Rough figures, taken from calculations and perturbed at random

crystal & space group & case & method & binding energy (positive if they attract) (Cl_C(+2) + N_C(+1) → Cl_C–N_C(+3)) [eV] \\
\hline
4H-SiC & P6$_{3}$mc, hexagonal & Cl$_{\mathrm{C}}$–N$_{\mathrm{C}}$ & approximate HSE & -1.1 \\